cubic TiC (100)/cubic BaZrO₃ (100) interface
functional: ML-r2SCAN+rVV10
remark: this method failed a lab check
interfacial work of separation: 1.86 J/m2